Estimated by a model fitted to DFT

Formula	Symmetry	Case	Functional	Result
HfO2	Pca21	C on Hf's site next to Ta on Hf's site	surrogate hybrid DFT (HSE06)	pair binding energy (isolated defects minus complex) for Fermi level at the conduction band minimum -1.33 eV
4H-SiC	P63mc	Sc on Si's site next to interstitial N	ML-predicted hybrid DFT (HSE06)	pair binding energy (isolated defects minus complex) for Sc_Si⁻¹ + N_i⁰ -> (Sc_Si-N_i)⁻¹ 0.58 eV